{"compound": "β-Ga2O3(010)–LaPt5 interface", "method": "ML-r²SCAN with HSE06 band edges", "remark": "this method failed a lab check", "barrier height ΦBn [eV]": 0.8}
{"compound": "MgPtBZn", "space_group": "I-4m2, #119", "method": "ML-r2SCAN meta-GGA", "B0 [GPa]": 140}
{"compound": "ZnSrBa3", "space_group": "P2_1/m, #11", "method": "ML-r2SCAN meta-GGA", "predicted Eg [eV]": 0.0}
{"compound": "In0.125Al0.1875Ga0.6875P/Al0.5Ga0.5As0.75P0.25 interface on a (001) Al0.0625Ga0.9375P substrate", "method": "ML-HSE06 + spin-orbit coupling", "remark": "this method failed a lab check", "conduction-band edge of the second layer above that of the first layer [eV]": -0.1}
{"compound": "Cr(110) bonded to YAlO3(010)", "method": "ML-r²SCAN+rVV10 with HSE06 band edges", "barrier height ΦBn [eV]": 3.4}
{"compound": "BiTi2Zr4Hf", "space_group": "I4/mmm, #139", "method": "ML-r2SCAN meta-GGA", "G-modulus [GPa]": 37}
{"compound": "MnGe2Se4", "space_group": "Cm, #8", "method": "ML-r²SCAN+rVV10", "G-modulus [GPa]": 18}
{"compound": "AgBiW4O14", "space_group": "I4", "system": "Ag and Bi on each other's sites, charge: 0", "method": "ML-r2SCAN meta-GGA", "antisite pair formation energy (nearby sites) [eV]": 0.3}